## ZrPt5Si in P4/mmm
ML-HSE06 results
estimated band-gap energy: 0.0 eV

## Mn2MgF6 in I4/mmm
ML-r2SCAN results
total (electronic + ionic) dielectric constant: 8

## La4As2Br3 in P-3m1
ML-r2SCAN results
bulk resistivity at room temperature: 84 μΩ-cm

## ZrNb3Fe2AgPt2 in P4/mmm, (111) surface
ML-RPBE results
RPBE ΔE_ads(*H): -0.7 eV

## Sr12Fe14O33 in I-4
ML-r2SCAN+U results
estimated band-gap energy: 1.6 eV

## RaZrV2O8 in P-3m1
ML-r2SCAN results
total (electronic + ionic) dielectric constant: 16

## CaBr2 in P42/mnm, (100) surface, from the bulk band edges
ML-HSE06 results
IP: 8.3 eV

## NMoPt2 in Fm-3m, neutral N vacancy, N-rich
ML-r2SCAN results
E_f: 0.2 eV

## TaAlCd2TeO9 in P21/c
ML-r2SCAN results
shear modulus: 82 GPa

## CaNb2B2Ru in C2/m, neutral missing Nb atom, Nb-rich limit
ML-r2SCAN results
E_f: 3.7 eV

## K4ZnMnV4O14 in P42/m
ML-r2SCAN+U results
ΔEf: -2.4 eV per atom

## AlCaO3 in P63/mcm
ML-HSE06 results
estimated band-gap energy: 3.5 eV

## K3SbSeS3 in R3c
ML-HSE06 results
estimated band-gap energy: 3.1 eV

## junction between AlAs0.3125P0.6875 and AlAs0.6875P0.3125 on a (001) InP substrate
ML-HSE06 with spin–orbit coupling results
remark: this method failed a lab check
CBO (second layer − the first layer): 0.1 eV

## film of ZnFe2O4(100) on Au(110)
ML-r2SCAN+rVV10 results
remark: this method failed a lab check
ideal work of separation (W_sep): 1.5 J/m^2

## O6CoIn2 in P-62m
ML-PBEsol results
estimated band-gap energy: 0.0 eV

## Cu3GeSe4 in Pmn21
ML-r2SCAN results
bulk modulus B0: 71 GPa

## SrMn3O4 in Pbam
ML-r2SCAN+U results
shear modulus: 52 GPa

## AgIn2PSe2 in I-4m2, F incorporated on the Se sublattice
ML-HSE06 results
remark: further charges may be stable
(+1/0) charge transition level above the VBM: 0.9 eV

## ZnGa2O4(100)/AgGaSe2(101) heterostructure
ML-r2SCAN+rVV10 with HSE06 band edges results
VBO (film − the substrate): -2.9 eV

## PtSn4 on Si(001)
ML-r2SCAN with HSE06 band edges results
remark: this method failed a lab check
n-type Schottky barrier: 0.6 eV

## PdSnS3 in Imm2
ML-r2SCAN+rVV10 results
me*: 0.6 m_e

## Ge20Si10Te65Se5 glass (at.%)
ML-r2SCAN results
remark: a learned potential made the glass
dielectric constant κ (static): 20

## Ba5O4Cl2 in Ibam
ML-r2SCAN results
me*: 0.6 m_e

## amorphous Si76B18Al6 oxide
ML-r2SCAN+rVV10 results
remark: a learned potential made the glass
formation energy: -2.9 eV per atom

## Cu3Ta–a-ZrO2 interface
ML-r2SCAN results
remark: a learned potential made the glass
unrelaxed work of separation: 1.6 J/m^2

## F-43m CdS(110) on Immm Sr2PdO3(001)
ML-r2SCAN+rVV10 with HSE06 band edges results
VBO (film − the substrate): -0.5 eV

## PbUTe2O8 in P21/c
ML-r2SCAN+rVV10 results
ΔEf: -1.9 eV per atom

## K2Ni3TeO8 in P21/c
ML-r2SCAN results
valence-band hole effective mass: 5 m_e

## Ni2Pd5Pt2 in P-3m1
ML-r2SCAN results
shear modulus: 74 GPa

## Li2SiO3(100) (lithium metasilicate structure)–Pd(001) interface
ML-r2SCAN+rVV10 with HSE06 band edges results
n-type Schottky barrier: 3.7 eV

## RhCu3N in C2/m, (100) surface
ML-r2SCAN results
work function Φ: 4.9 eV